Estimates, from a fitted model

ML-estimated heat of formation [eV atom⁻¹]:
ScIO = -2.8
Ta₂₁Se₈ = -0.42
Pd₂Cr₅ = 0.00
RbIBr₂ = -1.1
Sc3Pd3Bi4 = -0.79
Li₂Dy₂Al₂Ge₂O₁₁ = -3.0
PrSiBrO₃ = -3.2
Na₂H₂SO₅ = -1.7
TbYO3 = -3.9
VCdNi2 = -0.03
Li₃CN₂ = -0.69
Na₃As₂ (space group P4₂/mnm, no. 136) = -0.52
ZnSi (space group Pnma, no. 62) = -0.01
HoFeTe₃ = -0.8
Sr₃Tl₄ (space group Fdd2, no. 43) = -0.45
Mg₂Y₂Pb₂S₇ = -1.6